A fitted model's guesses (not first-principles results):

| crystal | space group | method | bulk elastic modulus [GPa] |
|---|---|---|---|
| triclinic SrFe(CO₃)₂ | No. 2 | ML-r²SCAN+U | 87 |